Estimated by a model fitted to DFT

4H-SiC, Zn occupying one Si site directly beside substitutional Ga on the Si site / surrogate HSE06 / energy released by the reaction Ga_Si(-1) + Zn_Si(-2) → Ga_Si–Zn_Si(-3) -1.01 eV
beta-Si3N4 (P63/m), Al_Si-Zr_Si pair / ML-HSE06 / binding energy with pair and constituents neutral 0.07 eV
HfO2 (Pca21), Li interstitial directly beside the B-on-Hf substitution / ML-predicted HSE06 (remark: shallow levels aren't counted) / charge transition level (+1/0) below the conduction band minimum 5.18 eV
monoclinic ZrO2, I on O's site next to interstitial N / estimated HSE06 (remark: shallow levels aren't counted) / E(+4/+3) − E_VBM 1.07 eV
rutile TiO2, single Y atom replacing Ti as a nearest neighbour of Hf at a site normally held by Ti / surrogate HSE06 / binding energy (positive if they attract) (Fermi level at mid-gap) -0.1 eV
MgO (Fm-3m), extra Fe atom between lattice sites and an extra H atom between lattice sites on neighbouring sites / ML-predicted HSE06 / energy lowering upon pairing, Fe_i(+1) + H_i(+1) → Fe_i–H_i(+2) -0.16 eV
monoclinic Ga2O3, Al_Ga-C_Ga complex / estimated HSE06 / charge-conserving binding energy for Al_Ga(0) + C_Ga(+1) → Al_Ga–C_Ga(+1) 0.05 eV
HfSiO4, Ga_O–V_O complex [-1], zircon-type / ML-HSE06 / diffusion barrier 3.56 eV
GeO2, Ga_O–V_O complex carrying total charge +1, α-quartz / estimated r2SCAN / diffusion barrier 3.09 eV
B3 AlAs, single Sn atom replacing Al paired with P substituting for Al at nearest-neighbour distance / surrogate HSE06 / binding energy of the +3 complex -0.66 eV
cubic GaAs, Se_As-Ti_Ga pair / surrogate HSE06 (remark: shallow levels aren't counted) / +1/0 charge-state transition energy above the VBM 1.33 eV
rutile SnO2, Ga on Sn's site next to Mg on Sn's site / ML-HSE06 / binding energy (positive if they attract) (Ga_Sn(-1) + Mg_Sn(-1) → Ga_Sn–Mg_Sn(-2)) 0.09 eV
sinoite (Si2N2O), interstitial Be beside Cd in place of one Si atom / estimated HSE06 (remark: shallow levels aren't counted) / +1/0 level, VBM-referenced 1.41 eV
bixbyite In2O3 (Ia-3), nearest-neighbor pair of a missing O atom and substitutional Cu on the In sublattice / ML-predicted HSE06 / neutral binding energy 4.45 eV
InGaZnO4 (P2/m), Li on the Ga sublattice immediately neighbouring K substituting for Ga, an ordered alloy / ML-estimated HSE06 / reaction energy gain for K_Ga(0) + Li_Ga(0) → K_Ga–Li_Ga(0) 1.95 eV
zinc-blende InP (F-43m), nearest-neighbor pair of interstitial Cr and an As_In substitution / ML-HSE06 / binding energy when E_F lies at mid-gap 0.55 eV
WS2 (P63/mmc), Te atom at an interstitial site with charge 0, bulk 2H / ML-HSE06 / energy barrier for diffusion (excluding formation) 0.91 eV
zinc-blende SiGe (F-43m), nearest-neighbor pair of S on the Ge site and As substituting for Si, an ordered alloy / ML-estimated HSE06 (remark: shallow levels aren't counted) / E(+1/0) − E_VBM 0.99 eV
rhombohedral perovskite LaAlO3, Ni_Al-Si_La pair / ML-estimated HSE06 (remark: shallow levels aren't counted) / energy of the +3/+2 transition above the valence band top 0.27 eV
2H-MoS2 (P63/mmc), I_S substitutional defect as a nearest neighbour of Be occupying one Mo site / surrogate HSE06 / E_B (neutral) 2.34 eV
wurtzite ZnO (P63mc), In_Zn-Te_O complex / estimated HSE06 / binding energy (positive if they attract) (between neutral defects) 0.01 eV
α-Al2O3, Se on O's site next to Zn on Al's site / ML-estimated HSE06 / binding energy (positive if they attract) (Se_O(+3) + Zn_Al(+1) → Se_O–Zn_Al(+4)) 1.62 eV
NiSi2, W_Ni with a neighbouring V_Ni, fluorite-type / surrogate r2SCAN / energy barrier for diffusion (excluding formation) 3.29 eV
wurtzite AlN (P63mc), first-neighbour pair formed by the Co interstitial and Sc substituting for Al / ML-HSE06 / binding energy for E_F pinned at mid-gap 0.25 eV